Estimates, from a fitted model

# ML-estimated refractive index; ML-estimated hardness [HV]; ML-estimated Debye temperature θ_D [K]
LiZrAlO4 = 1.88 1055 650
CaIF [P4/nmm] = 1.85 137 210
Ti<sub>0.77</sub>Y<sub>0.23</sub>O<sub>1.893</sub> [Fm-3m] = 2.35 1022 590
Zn<sub>0.97</sub>Mg<sub>0.014</sub>Fe<sub>0.01</sub>Sr<sub>0.0004</sub>Ca<sub>0.0056</sub>CO<sub>3</sub> = 1.79 417 540
GeCoF5 = 1.46 366 360
FeCs<sub>2</sub>Cl<sub>4</sub> = 1.63 79 160
CuH<sub>4</sub>Sr<sub>2</sub>Cl<sub>2</sub>O<sub>4</sub> = 1.71 313 320
CuSb2HCl13 [P21/c] = 1.85 99 140